Surrogate-model predictions

With ML-estimated r2SCAN+rVV10, we obtain for Pb(111) on O-ended PtCoO2(0001) (delafossite structure) (remark: this method has passed no lab check, and failed one on pairs that react) a work of separation of 2.4 J/m².
Calculations on P21/c Ba3P14(010) on Pnma SrY2O4(001) with ML-estimated r2SCAN+rVV10 yield a work of separation of 0.9 J/m².
Calculations on P41212 Ti5Si4(001) on I4/mmm Na2HgO2(001) with ML-estimated r2SCAN+rVV10 (remark: this method failed a lab check: work of separation) yield a work of separation of 2 J/m².
Calculations on a Pb (111)/La-terminated X1 oxyorthosilicate-structured La2SiO5 (010) stack with ML-estimated r2SCAN+rVV10 (remark: this method failed a lab check: a work of adhesion's change between two substrates) yield a work of separation of 0.6 J/m².
With ML-estimated r2SCAN+rVV10, we obtain for PdSb2 (111) [Pa-3] on Ir (111) [Fm-3m] a work of separation of 3 J/m².
With ML-estimated r2SCAN+rVV10, we obtain for Zr5Si3 (10-11) [P63/mcm] on NiGe (101) [Pnma] a work of separation of 3.4 J/m².
Calculations on In (101) [I4/mmm] on ThS2 (100) [Pnma] with ML-estimated r2SCAN+rVV10 (remark: this method failed a lab check: work of separation) yield a work of separation of 0.5 J/m².
Calculations on LaH2 (111) [Fm-3m] on Ta5N6 (0001) [P63/mcm] with ML-estimated r2SCAN+rVV10 yield a work of separation of 1.6 J/m².
Calculations on P63/mmc TiSe(10-10) on Fm-3m HoN(100) with ML-estimated r2SCAN+rVV10 (remark: this method failed a lab check: work of separation) yield a work of separation of 1.2 J/m².
Calculations on Ni2Si (001) [Pnma] on La (0001) [P63/mmc] with ML-estimated r2SCAN+rVV10 yield a work of separation of 3.2 J/m².
With ML-estimated r2SCAN+rVV10, we obtain for P6/mmm LaZn5(11-21) on Pnma Sr2Ge(100) (remark: this method failed a lab check: work of separation) a work of separation of 1.3 J/m².
Calculations on ZnSnP2 (110) [I-42d] on K2HgO2 (001) [I4/mmm] with ML-estimated r2SCAN+rVV10 yield a work of separation of 0.3 J/m².
Calculations on AgAlSe2 (101) [I-42d] on InAs (100) [F-43m] with ML-estimated r2SCAN+rVV10 yield a work of separation of 0.8 J/m².
With ML-estimated r2SCAN+rVV10, we obtain for P41212 Ti5Si4(100) on P63/mmc NiSb(0001) a work of separation of 3.9 J/m².
Calculations on SiO2 (001) [P41212] on CaBr2 (010) [Pnnm] with ML-estimated r2SCAN+rVV10 yield a work of separation of 1.4 J/m².
With ML-estimated r2SCAN+rVV10, we obtain for Cu3Au (100) [Pm-3m] on ErMg (111) [Pm-3m] a work of separation of 3.1 J/m².
With ML-estimated r2SCAN+rVV10, we obtain for Co2Si (001) [Pnma] on CaGa4O7 (20-1) [C2/c] (remark: this method failed a lab check: work of separation) a work of separation of 1.6 J/m².
With ML-estimated r2SCAN+rVV10, we obtain for P63/mmc Sm(0001) on P3121 IrGe4(0001) a work of separation of 3.3 J/m².
With ML-estimated r2SCAN+rVV10, we obtain for RuSb2 (110) [Pnnm] on LaScO3 (100) [Pnma] a work of separation of 0.7 J/m².
With ML-estimated r2SCAN+rVV10, we obtain for P-3m1 Zr5Te6(10-10) on Pm-3m NiAl(111) a work of separation of 2.4 J/m².
Calculations on Ti (0001) [P63/mmc] on AgLaOS (001) [P4/nmm] with ML-estimated r2SCAN+rVV10 (remark: this method failed a lab check: work of separation) yield a work of separation of 2.5 J/m².
With ML-estimated r2SCAN+rVV10, we obtain for a Nb (110)/berlinite-structured GaPO4 (01−12) stack (remark: this method failed a lab check: a work of adhesion's change between two substrates) a work of separation of 2.3 J/m².
Calculations on HfB2 (11-20) [P6/mmm] on MgAu (100) [Pm-3m] with ML-estimated r2SCAN+rVV10 yield a work of separation of 2.8 J/m².
With ML-estimated r2SCAN+rVV10, we obtain for a Nb (110)/TaN (10−10) (tungsten carbide type) stack (remark: this method has passed no lab check, and failed one on pairs that react) a work of separation of 3.8 J/m².
Calculations on NdTe (100) [Fm-3m] on TiN (100) [Fm-3m] with ML-estimated r2SCAN+rVV10 yield a work of separation of 0.8 J/m².
Calculations on Sr2PdO3 (001) [Immm] on ScAl3C3 (0001) [P63/mmc] with ML-estimated r2SCAN+rVV10 yield a work of separation of 1.7 J/m².
Calculations on Cr2AlC (0001) [P63/mmc] on YSb (100) [Fm-3m] with ML-estimated r2SCAN+rVV10 yield a work of separation of 2.7 J/m².
With ML-estimated r2SCAN+rVV10, we obtain for AuSn (10-11) [P63/mmc] on In (001) [I4/mmm] a work of separation of 1.4 J/m².
Calculations on PdCoO2 (01-12) [R-3m] on Cu2CdSiTe4 (110) [I-42m] with ML-estimated r2SCAN+rVV10 (remark: this method failed a lab check: work of separation) yield a work of separation of 0.9 J/m².
With ML-estimated r2SCAN+rVV10, we obtain for Pnma NiSi(001) on P4/nmm CuMnAs(001) a work of separation of 3.1 J/m².
Calculations on Pa-3 RuTe2(100) on P21/c Ag2SiS3(001) with ML-estimated r2SCAN+rVV10 yield a work of separation of 0.7 J/m².
With ML-estimated r2SCAN+rVV10, we obtain for P6/mmm ThNi2(0001) on Pnnm Bi2O2S(021) (remark: this method failed a lab check: work of separation) a work of separation of 3.3 J/m².